To the reader: each result here is what a machine-learned model estimates the named functional would give, not a calculation or measurement. Some random noise has been added.

According to surrogate r2SCAN+rVV10, the film-substrate work of separation (including relaxation, with the impurity remaining on the surface where it is more stable) for the Ni(001)/Ta-ended ε-TaN-type TaN(0001) interface with 2/3 ML of Ti (remark: this method has passed no lab check, and failed one on pairs that react) equals 4.6 J/m2.
Result for a film of Ni(001) on In2O3(110) (bixbyite structure) with 1.1e15 atoms/cm² of C at the interface (remark: this method failed a lab check: a work of adhesion's change between two substrates), surrogate r2SCAN+rVV10 level, relaxed adhesion energy (work per area to split the interface, minimized over which surface keeps the impurity): 1.6 J/m2.
Question: For Cu(001) in contact with YOF(0001) (rhombohedral oxyfluoride structure) across an interface containing B at a dose of 1.1e15 cm^-2 (remark: not checked against measurements), what is the relaxed adhesion energy (work per area to split the interface, minimized over which surface keeps the impurity) in surrogate r2SCAN? Answer: about 0.1 J/m2.
The relaxed adhesion energy (work per area to split the interface, minimized over which surface keeps the impurity) obtained with surrogate r2SCAN for the Cu(111)/TiN(001) (rock salt structure) interface with O at an areal density of 7.0 nm^-2 (remark: not checked against measurements) is about 1.7 J/m2.
Evaluating the interfacial work of separation (both surfaces relaxed, impurity retained by the one that binds it more strongly) for α-MoB-type WB(112) coated with NiAl(110), with S at a coverage of 0.75 ML at the boundary (remark: not checked against measurements) with surrogate r2SCAN gives 1.5 J/m2.
For the relaxed separation energy per unit area of the Pt(001)-on-InTaO4(010) (wolframite structure) interface carrying a sheet density of 1.4e15 Ti atoms per cm² (remark: this method failed a lab check: a work of adhesion's change between two substrates), surrogate r2SCAN+rVV10 yields about 3.75 J/m2.
Property: relaxed work of separation (cost per unit area of detaching the film, with the impurity on the more favourable face); system: the AgMg(110)/N-ended ε-Fe2N-type Ta2N(11-21) interface after the addition of 8.8 atoms/nm² of H (remark: this method has passed no lab check, and failed one on pairs that react); surrogate r2SCAN+rVV10 value: 1.5 J/m2.
The relaxed work of separation for the Ir(111)/rutile-type OsO2(110) boundary decorated with 1.2e15 Cl atoms per square centimetre (remark: this method has passed no lab check, and failed one on pairs that react), according to surrogate r2SCAN+rVV10, is 1.98 J/m².
